Machine-learning estimates, not calculations

Compound & Functional & Work of separation [J/m²] \\
\hline
orthorhombic GeS(100) on top of cubic Cs₂PbCl₆(111) & surrogate r2SCAN+rVV10 & 0.29 \\